Estimates, from a fitted model

# ML-estimated a lattice parameter [Å]; ML-estimated thermal expansion coefficient α [ppm/K]; ML-estimated incompressibility [GPa]; ML-estimated thermal conductivity [W/(m K)]; ML-estimated Debye characteristic temperature [K]
tetragonal Cu2Zn0.82Fe0.18SnS4 (#121), 5.490 8.9 72 3.2 302
Co5Rh (P4/mmm), 2.787 12.1 194 100 429
hexagonal HoAlFe (#194), 5.977 12.1 87 7.7 306
rhombohedral ScCuCa0.002Ba0.008O2 (#166), 3.262 5.5 146 5.8 450
cubic Cs2Cd2Se3O12 (#198), 9.92 18.9 32.3 1.3 236
Nb5P4 (I4/m), 9.14 8.2 166 14 458
hexagonal Eu5Os3SO12 (#176), 8.31 9.2 143 3.3 331
cubic CaIr4Ge11Ga (#204), 8.16 10.1 128 4.8 272
trigonal Mg2Ta2Co2O9 (#165), 5.254 8.8 161 3.3 491
RhSiS (P213), 5.215 8.0 157 16 505
BaAg4As2 (R-3m), 4.568 19.9 56 5.5 189
Br3CsGe0.57Sn0.43 (Pm-3m), 7.01 27.9 18.7 0.49 145
cubic K2LaSbO6 (#225), 7.85 12.6 98 2.3 396
cubic Mo0.89Hf0.11 (#229), 6.82 5.8 238 90 407
K2CoTe2O6 (R-3m), 6.085 22.6 39.5 1.4 267
cubic AgBr0.2Cl0.8 (#225), 6.41 32.6 43.2 0.61 154
TmOs2 (Fd-3m), 6.170 7.5 234 10 271
cubic Sc7RhGeO8 (#216), 8.30 9.7 161 4.3 574
NbRuBi (F-43m), 6.272 8.0 148 8 253
tetragonal Dy2Hf2S2O5 (#139), 4.431 6.9 140 3.3 379
hexagonal Nb(RhGe)6 (#191), 5.636 10.6 182 9 370
tetragonal Pr4Ge2S3O7 (#141), 10.56 9.4 102 2.3 357
cubic Sm3Si13Ru4 (#223), 7.96 9.3 145 7.9 461
tetragonal Ba2Sr2Bi2O (#139), 5.018 18.0 38.8 0.77 182
tetragonal BaMn0.2Fe1.8As2 (#139), 3.994 14.2 67 2.1 285
cubic ZrNi2In0.2Sn0.8 (#225), 6.80 12.1 138 10 323
tetragonal Hg2BaGeO4 (#121), 7.79 13.8 64 1.3 205
WCoBr6 (P-31c), 6.66 24.6 13.7 1.3 136
cubic Sr2.25La0.75GeN (#221), 5.809 13.0 55 1.1 275
tetragonal AgMnRbSe2 (#139), 4.591 22.3 29.0 0.8 171
rhombohedral MoFe(PbO3)2 (#160), 5.425 11.7 100 1.5 272
tetragonal Ca2OSb2Sr2 (#139), 4.725 16.2 48.8 1.3 270